Estimates, from a fitted model

# ML-estimated formation enthalpy per atom [eV/atom]
Pt13Cu4, -0.07
TiGeO4, -2.60
SrC (strontium monocarbide), -0.17
ScMn, -0.16
NaHo11O17 (space group P6_3/mmc), -3.81
Y2CuSe4, -1.60
Cd3Br2Cl8, -1.02
Fe2YAl, -0.30